- Pd2Au [Cmcm], (001) surface: an ML model of the study of adsorption in HSE06+D4 (starting from r²SCAN's structures) adsorption energy ΔE_H calculated with HSE06+D4 -0.8 eV
- Ba3Mg4Sc2Zn2Cu3 [No. 25]: ML-r²SCAN compression modulus 33 GPa
- crystalline Al3W/amorphous Al2O3 interface: ML-r²SCAN (remark: a learned potential made the glass; this method failed a lab check) EWF 3.8 eV
- BaNi2Al2 [No. 14], (Ni_Al + Al_Ni) defect complex, charge: 0: ML-r²SCAN close anti-site pair energy 1.9 eV